formula	space group	method	effective mass of a hole (m*h) [m₀]
RbDyS2	R-3m	ML-DFT (r2SCAN)	0.9
Sr₂SnGe₃(PO₄)₆	Cm, No. 8	ML-DFT (r2SCAN)	4
AsOSeI	R3m, No. 160	ML-r2SCAN+rVV10	0.9
Fr₃AuSe₂	Aem2, No. 39	ML-r2SCAN+rVV10	2.1
Sr3HfTi2O9	P-3m1	ML-DFT (r2SCAN)	2.0
HoSiO3	Pnma	ML-r2SCAN+U	1.6
SrGe(AsO₄)₂	C2, No. 5	ML-DFT (r2SCAN)	3.1
Li4ZrF8	Pnma	ML-DFT (r2SCAN)	11